interface of Hg0.125Zn0.875S0.1875Se0.8125 with AlAs0.875P0.125, coherently strained to (110)-oriented ZnTe / ML-HSE06 with spin–orbit coupling (remark: this method failed a lab check) / valence band offset (Hg0.125Zn0.875S0.1875Se0.8125 relative to AlAs0.875P0.125) -0.37 eV
In0.0625Ga0.9375N/In0.25Al0.75N on GaN(0001) / ML-HSE06 with spin–orbit coupling (remark: this method failed a lab check) / valence band offset (In0.0625Ga0.9375N relative to In0.25Al0.75N) 0.23 eV
In0.5625Al0.4375As0.9375Sb0.0625/AlAs0.75Sb0.25 on AlP(001) / ML-HSE06 with spin–orbit coupling (remark: this method failed a lab check) / valence band offset (In0.5625Al0.4375As0.9375Sb0.0625 relative to AlAs0.75Sb0.25) 0.16 eV
interface of GaAs0.125Sb0.875 with In0.75Ga0.25As0.1875Sb0.8125, coherently strained to (001)-oriented AlAs0.375Sb0.625 / ML-HSE06 with spin–orbit coupling (remark: this method failed a lab check) / valence band offset (GaAs0.125Sb0.875 relative to In0.75Ga0.25As0.1875Sb0.8125) -0.21 eV